At the ML-r2SCAN+rVV10 level, a ZnCN2(110)/Mg2Sn(111) stack (remark: this method failed a lab check) shows an ideal work of separation of 0.69 J m⁻².
At the ML-r2SCAN+rVV10 level, R-3m HgIn(11-20) on P213 CoSi(100) (remark: this method failed a lab check) shows an ideal work of separation of 1.86 J m⁻².
According to ML-r2SCAN+rVV10, Fm-3m LiI(110) on Pa-3 MgS2(100) (remark: this method failed a lab check) has an ideal work of separation of 0.39 J m⁻².
At the ML-r2SCAN+rVV10 level, a NaCl(110)/SrBi2Ta2O9(110) stack (remark: this method failed a lab check) shows an ideal work of separation of 0.75 J m⁻².
According to ML-r2SCAN+rVV10, a NiGe(001)/FeAs2(010) stack, lattice match 2 (remark: this method failed a lab check) has an ideal work of separation of 1.72 J m⁻².
At the ML-r2SCAN+rVV10 level, a Ta(111)/Pd(100) stack, lattice match 4 (remark: this method failed a lab check) shows an ideal work of separation of 5.57 J m⁻².
According to ML-r2SCAN+rVV10, Fm-3m Co2FeAl(100) on P-4m2 InGaP2(001) [zincblende (100)] (remark: this method failed a lab check) has an ideal work of separation of 3.14 J m⁻².
At the ML-r2SCAN+rVV10 level, a HfSe2(0001)/Li2Te(111) stack (remark: this method failed a lab check) shows an ideal work of separation of 0.28 J m⁻².
At the ML-r2SCAN+rVV10 level, a Ga2Te5(101)/cubic C(100) stack (remark: this method failed a lab check) shows an ideal work of separation of 2.02 J m⁻².
At the ML-r2SCAN+rVV10 level, a PtSe2(0001)/Ti5Si3(10-10) stack (remark: this method failed a lab check) shows an ideal work of separation of 2.56 J m⁻².
At the ML-r2SCAN+rVV10 level, an Al(111)/V2B3(010) stack (remark: this method failed a lab check) shows an ideal work of separation of 4.01 J m⁻².
At the ML-r2SCAN+rVV10 level, a BaS(100)/cubic CdSe(110) stack (remark: this method failed a lab check) shows an ideal work of separation of 0.47 J m⁻².
According to ML-r2SCAN+rVV10, a CdSnAs2(110)/hexagonal MoTe2(0001) stack, lattice match 2 (remark: this method failed a lab check) has an ideal work of separation of 0.26 J m⁻².
At the ML-r2SCAN+rVV10 level, a PaIr3(100)/LiF(100) stack (remark: this method failed a lab check) shows an ideal work of separation of 0.64 J m⁻².
According to ML-r2SCAN+rVV10, a MgTe(11-20)/AlGaN2(100) [wurtzite (11-20)] stack (remark: this method failed a lab check) has an ideal work of separation of 0.91 J m⁻².
According to ML-r2SCAN+rVV10, Fm-3m Rh(100) on P2/c ScNbO4(010) (remark: this method failed a lab check) has an ideal work of separation of 1.50 J m⁻².
At the ML-r2SCAN+rVV10 level, a Zn2SnO4(001) [spinel (100)]/RbNdS2(0001) stack, lattice match 2 (remark: this method failed a lab check) shows an ideal work of separation of 0.43 J m⁻².
At the ML-r2SCAN+rVV10 level, an YIr2(100)/Ca2V2O7(101) stack (remark: this method failed a lab check) shows an ideal work of separation of 1.94 J m⁻².
According to ML-r2SCAN+rVV10, a Ba2ZnAs2(010)/MgB4(100) stack (remark: this method failed a lab check) has an ideal work of separation of 0.94 J m⁻².
At the ML-r2SCAN+rVV10 level, a Nb3Sn(110)/Ti2GaC(0001) stack (remark: this method failed a lab check) shows an ideal work of separation of 4.37 J m⁻².
At the ML-r2SCAN+rVV10 level, a TaSi2(10-10)/CsPbF3(100) stack (remark: this method failed a lab check) shows an ideal work of separation of 1.32 J m⁻².
At the ML-r2SCAN+rVV10 level, a ZrTe2(0001)/BaO(100) stack (remark: this method failed a lab check) shows an ideal work of separation of 0.43 J m⁻².
At the ML-r2SCAN+rVV10 level, Fm-3m Pd(110) on Pbcn AlTaO4(010) (remark: this method failed a lab check) shows an ideal work of separation of 1.45 J m⁻².
At the ML-r2SCAN+rVV10 level, a PtSb(10-10)/ZrN(100) stack (remark: this method failed a lab check) shows an ideal work of separation of 1.53 J m⁻².